Within ML-r2SCAN+rVV10, orthorhombic AlLa₃Se₆ in Cmc2₁ is found to have an effective mass of a hole (m*_h) of 1.18 m_e.

Si0.125Ge0.875/InAs0.1875P0.8125 on InP(110) was studied in ML-HSE06+SOC (remark: this method failed a lab check), where its conduction band offset E_c(InAs₀.₁₈₇₅P₀.₈₁₂₅) − E_c(Si₀.₁₂₅Ge₀.₈₇₅) equals 0.25 eV.

the interface between ZrIr₂ and ZnO(0001) was studied in ML-DFT-r2SCAN, where its γ_int equals -1.81 J/m^2.

Within ML-r2SCAN with HSE06 band edges, interstitial Ni in cubic diamond (C) (in the growth that favours it most) (remark: further charges may be stable) is found to have a ΔH_f (E_F = E_VBM + E_g/2) of 8.67 eV.

Within ML-DFT-r2SCAN, orthorhombic DyKSiO₄ in Pnma (remark: without LO-TO splitting) is found to have a highest Γ-point phonon frequency of 1031 cm-1.

tetragonal RaBaK₂Te₂O in I4/mmm was studied in ML-DFT-r2SCAN, where its formation enthalpy equals -1.88 eV atom⁻¹.

a (101)-oriented monoclinic W₂Y₂C₃ surface in C2/m was studied in ML-DFT-r2SCAN, where its r2SCAN-calculated chlorine adsorption energy ΔE_Cl equals -2.97 eV.

Within ML-r2SCAN+U, Ni6SiO8 in Fm-3m is found to have an estimated electronic band gap of 3.57 eV.